Estimates from a network trained on simulations for materials that may not exist (not calculations):

Within ML-r²SCAN, Y2Ag6Al (P-3m1) is found to have a plasma frequency ω_p of 4.46 eV. Within ML-r²SCAN, tetragonal Zn2PdPtH2 (P4mm) is found to have a plasma frequency ω_p of 6.09 eV. Y6RuCu5 (Cmmm) was studied in ML-r²SCAN, where its plasma frequency ω_p equals 4.20 eV. Within ML-r²SCAN, tetragonal Ni3Ag2IrPt9 (P4mm) is found to have a plasma frequency ω_p of 5.09 eV. Within ML-r²SCAN, cubic InAl4Bi (F-43m) is found to have a plasma frequency ω_p of 8.20 eV. tetragonal CrRhIr6 (P4/mmm) was studied in ML-r²SCAN, where its plasma frequency ω_p equals 6.97 eV. Within ML-r²SCAN, orthorhombic HfCrGe (Pnma) is found to have a plasma frequency ω_p of 2.38 eV. cubic Mg3Ag3Sn4 (I-43d) was studied in ML-r²SCAN, where its plasma frequency ω_p equals 4.54 eV. Within ML-r²SCAN, tetragonal Ba2BiCu3O6 (P4/mmm) is found to have a plasma frequency ω_p of 1.50 eV. Nb5Mo4Pd (P4/mmm) was studied in ML-r²SCAN, where its plasma frequency ω_p equals 4.78 eV. cubic V2Pt9Ge (F-43m) was studied in ML-r²SCAN, where its plasma frequency ω_p equals 2.73 eV. Within ML-r²SCAN, Cd2Sn15P4C (Pmm2) is found to have a plasma frequency ω_p of 3.08 eV. tetragonal LaFeGa3 (I4mm) was studied in ML-r²SCAN, where its plasma frequency ω_p equals 2.61 eV. orthorhombic TlPm4Te3 (Cmmm) was studied in ML-r²SCAN+rVV10, from the Fermi surface, where its direction-averaged plasma frequency equals 3.27 eV. La8RhGe5 (I-4) was studied in ML-r²SCAN, where its plasma frequency ω_p equals 1.08 eV. rhombohedral VGa12Al6 (R-3) was studied in ML-r²SCAN, where its plasma frequency ω_p equals 4.38 eV. Within ML-r²SCAN, rhombohedral MnCuBe6 (R-3m) is found to have a plasma frequency ω_p of 4.10 eV. Within ML-r²SCAN+rVV10, trigonal Ba5P2 (P-3) is found to have a plasma frequency ω_p of 0.90 eV. Within ML-r²SCAN, CoCu5Te6Mo3Au4 (P-1) is found to have a plasma frequency ω_p of 1.57 eV. tetragonal Mg4Ta6Zn2Co9Pt (P4mm) was studied in ML-r²SCAN, where its plasma frequency ω_p equals 2.47 eV. cubic Fe3Pt4Zn2 (Pm-3n) was studied in ML-r²SCAN, where its plasma frequency ω_p equals 4.73 eV. Within ML-r²SCAN+rVV10, tetragonal CsZnBiSb (I4/mmm) is found to have a plasma frequency ω_p of 3.96 eV. Within ML-r²SCAN, orthorhombic ordered Ac4SnSb1.5As1.5 (Pmmn) is found to have a plasma frequency ω_p of 0.93 eV. Within ML-r²SCAN+rVV10, monoclinic Tl2UPuTe4 (P2/m) is found to have a plasma frequency ω_p of 0.78 eV.